amorphous Sn41Ge7Se52 / ML-r2SCAN+rVV10 (remark: a learned potential made the glass) / density: 5.3 g/cm³
Zn0.52Sn0.26Mg0.22O1.26 glass / ML-r2SCAN+rVV10 (remark: a learned potential made the glass) / density: 5.5 g/cm³
amorphous Si71Co29 oxynitride with 64% N / ML-r2SCAN+rVV10 (remark: a learned potential made the glass) / density: 3.4 g/cm³
Sc0.78Li0.22O1.28 glass / ML-r2SCAN+rVV10 (remark: a learned potential made the glass) / density: 3.6 g/cm³
Hf0.75Zr0.21Y0.04O1.98 glass / ML-r2SCAN+rVV10 (remark: a learned potential made the glass) / density: 8.5 g/cm³
In0.29Ge0.1S0.61 glass / ML-r2SCAN+rVV10 (remark: a learned potential made the glass) / density: 4.2 g/cm³
amorphous Ta70Hf23La7 oxide / ML-r2SCAN+rVV10 (remark: a learned potential made the glass) / density: 7.9 g/cm³
Al0.39Si0.34Ca0.27O1.53 glass / ML-r2SCAN+rVV10 (remark: a learned potential made the glass) / density: 2.8 g/cm³